Neural-network predictions for known or invented materials:

ML-r²SCAN+rVV10 run on amorphous antimony-tellurium-sulfur (7 at.% Sb, 28 at.% Te and 65 at.% S) (remark: a learned potential made the glass) finished: Young's modulus E = 15.0 GPa
ML-r²SCAN+rVV10 run on NaCuAl2Te4 [Pmn2_1, orthorhombic], temperature: 300 finished: κ_L (avg., isotopically pure, 300 K, r2SCAN-BTE) = 1.97 W/(m·K)